Predictions of a model fitted to DFT for materials that may not exist.

Calculations on a (1 0 0)-oriented surface of tetragonal Ca2In3 [P4/m, tetragonal] with ML-r2SCAN yield a ΔE_H* (r2SCAN) of -0.35 eV.
With ML-r2SCAN, we obtain for trigonal Li6Ir7Te14 [P-3m1, trigonal] an estimated E_gap of 0.00 eV.
With ML-r2SCAN+U and HSE06, we obtain for trigonal K2MgNiSi2O7 [P312, trigonal] a static dielectric constant of 7.4.
With ML-r2SCAN with HSE06 band edges, we obtain for Hf on La's site in La4Zr3O12 [P1] (in the growth that favours it most) (remark: further charges may be stable) a formation energy with the Fermi level at midgap of -1.14 eV.
With ML-r2SCAN, we obtain for LaAl2SbIr [Fm-3m] a room-temperature resistivity of 42.8 μΩ-cm.
Calculations on orthorhombic EuPt [Pnma, orthorhombic] with ML-r2SCAN yield a modulus of elasticity in shear of 28.8 GPa.
Calculations on a Bi3Sr gate on amorphous Al2O3 with ML-r2SCAN (remark: a learned potential made the glass; this method failed a lab check) yield a Φm,eff of 3.58 eV.
With ML-r2SCAN, we obtain for a (0 1 0)-oriented surface of monoclinic CaYAlSiO6 [Pc, monoclinic] a surface energy of 1.50 J/m^2.
With ML-HSE06, we obtain for amorphous Al95Ti5 oxide (remark: a learned potential made the glass) an estimated band gap Eg including band-tail states of 4.61 eV.
Calculations on a film of CaBi2 on F-terminated diamond(111) with ML-r2SCAN with HSE06 band edges (remark: this method failed a lab check) yield an n-SBH of 0.69 eV.
With an ML model of the study of adsorption in HSE06 (starting from r2SCAN's structures), we obtain for the (100) surface of Sr2Ir3S8 [C2/m] a ΔE_ads(OH) at the HSE06 level of 0.15 eV.
With ML-r2SCAN, we obtain for monoclinic AcScSi2O7 [P21/c, monoclinic] (temperature: 300) an average lattice thermal conductivity κL at 300 K without isotope scattering (Boltzmann transport equation, r2SCAN) of 3.6 W/m-K.